# Output of a DFT surrogate for known or invented materials (not first-principles results)

When the magnesium gallium nitride Mg3GaN3 (P4/mmm) is calculated with ML-r²SCAN, the isotopically pure average lattice thermal conductivity at room temperature (r2SCAN, BTE) is 11.6 W m-1 K-1.
When the MoN/H-terminated diamond(111) metal-semiconductor junction is calculated with ML-r²SCAN, the interfacial energy σ is -2.70 J m-2.
We ran ML-r2SCAN with HSE06 band edges on the LaTe/In2AsP(110) metal-semiconductor junction (remark: this method failed a lab check) and found that its n-type Schottky barrier height is -0.14 eV.
When MgPtF6 (P-1) is calculated with ML-r²SCAN, the ΔHf is -2.38 eV/atom.
We ran ML-r²SCAN on SrMg2Zn intermetallic (Cmcm) and found that its modulus of rigidity (G) is 18.0 GPa.
We ran ML-r2SCAN+U on Sr2CoSeO6 (P2_1/c) and found that its predicted E_gap is 2.00 eV.
We ran ML-r2SCAN with hybrid band edges on amorphous Zr0.8Ca0.2O1.8 on InGaAs2 (remark: a learned potential made the glass; this method failed a lab check) and found that its ΔEc (Zr0.8Ca0.2O1.8 relative to InGaAs2) is 2.56 eV.
We ran ML-r2SCAN+rVV10 on amorphous Ge21S69Te10 (remark: a learned potential made the glass) and found that its Young's modulus of elasticity is 12.9 GPa.
When the In0.1875Ga0.8125As0.1875P0.8125/InP interface, strained to GaAs (001) is calculated with ML-HSE06 + SOC (remark: this method failed a lab check), the CBM of InP relative to In0.1875Ga0.8125As0.1875P0.8125 is -0.38 eV.
When Sc2Co3 (I4/mmm) is calculated with ML-r²SCAN, the plasma frequency is 3.55 eV.
When a (0 0 1) slab of copper scandium oxide Cu2ScO4 (I4_1/a) is calculated with ML-r²SCAN, the E_vac − E_VBM is 5.76 eV.
We ran ML-HSE06 on the silver indium sulfide AgIn2S4 (Fd-3m) and found that its predicted E_gap is 0.00 eV.
When the V(S) defect in hafnium molybdenum sulfide HfMoS4 (Cmm2) is calculated with ML-HSE06 (remark: further charges may be stable), the acceptor level (-/0) above Ev is 0.89 eV.
We ran ML-HSE06 on a-(Y2O3)0.473(Al2O3)0.282(SiO2)0.182(Nb2O5)0.064 (remark: a learned potential made the glass) and found that its predicted Eg (with band tails) is 4.92 eV.
We ran ML-HSE06 on a learned potential's paths on Ca diffusion via vacancies in calcium gallium oxide Ca4Ga6O13 (I-43m) (ion charge: 2, path: the easiest) and found that its migration barrier is 1.72 eV.
We ran ML-r2SCAN+rVV10 with HSE06 band edges on CuAu(101) on LaAlO3(10−14) (rhombohedral perovskite structure) and found that its n-type Schottky barrier height is 1.84 eV.